{"formula": "In2SnSe4", "sg": "Cc, no. 9", "xc": "ML-r2SCAN+rVV10", "r2SCAN-BTE orientationally averaged lattice thermal conductivity at 300 K in the isotopically pure limit [W/mK]": 0.54}